Estimated by a model fitted to DFT

{"compound": "SiGe(110)/zinc fluoride (110) junction", "method": "ML-predicted r²SCAN+rVV10", "ideal work of separation (W_sep) [J m-2]": 1.22}